Surrogate-model predictions

Calculations on interstitial Be next to interstitial Ga in wurtzite GaN (P63mc) with estimated HSE06 yield a charge-neutral pair binding energy of 0.7 eV.
With ML-HSE06, we obtain for interstitial H next to an extra, interstitial Li atom in 4H-SiC a binding energy when E_F lies at the conduction band's bottom of 1.13 eV.